# Output of a DFT surrogate (not calculations)

Calculations on the (001) Ba3Ga2As4 surface (C2/c) with an ML model of the study of adsorption in HSE06 (starting from r2SCAN+rVV10's structures) yield a ΔE_S* (HSE06) of -0.81 eV.
With ML-DFT-r2SCAN, we obtain for Mg6Al5Zn4Ga5 (C2/m) a modulus of rigidity (G) of 26.8 GPa.